Predictions of a model fitted to DFT for materials that may not exist.

Crystal, Space group, System, Method, Remark, Result
monoclinic LaSe6OsF6, "P2/c, monoclinic", -, ML-DFT-HSE06, -, predicted band gap 1.71 eV
amorphous Ga31Se69, -, -, ML-r²SCAN+rVV10, a learned potential made the glass, density 4.58 g/cm³
tetragonal CuAu2TaS4, "P-42m, tetragonal", -, ML-r²SCAN+rVV10, without LO-TO splitting, highest zone-center phonon 417 cm-1
amorphous Mg93Fe7 oxide, -, -, ML-DFT-r2SCAN, a learned potential made the glass, static dielectric constant 10.4
amorphous Al2Hf2O7 on Ge7Sn, -, -, ML-r²SCAN with hybrid band edges, a learned potential made the glass; this method failed a lab check, electron barrier 3.26 eV
K(110) in contact with wurtzite-type GaN(11−20), -, -, ML-r²SCAN+rVV10, this method failed a lab check, work of separation 0.71 J/m²
triclinic Al2Pd4InSn, "P1, triclinic", (010) face, "ML-BEEF-vdW, on RPBE's structures", -, adsorption energy of CO by BEEF-vdW -0.63 eV
ZrMo2 deposited on GaAs(001), -, -, ML-r²SCAN with HSE06 band edges, this method failed a lab check, electron barrier 0.49 eV
tetragonal YSc5Rh4, "P4/mmm, tetragonal", -, ML-DFT-r2SCAN, -, plasma frequency 3.24 eV
Mg(0001) in contact with GeO2(0001) (quartz type), -, -, ML-r²SCAN+rVV10 with HSE06 band edges, -, electron barrier 0.29 eV
fcc Al, -, Ca at infinite dilution, ML-DFT-r2SCAN, -, heat of solution from its element 0.26 eV
orthorhombic (NH4)2NbCl5·H2O, "Pnma, orthorhombic", -, ML-r²SCAN+U+rVV10, -, predicted band gap 2.74 eV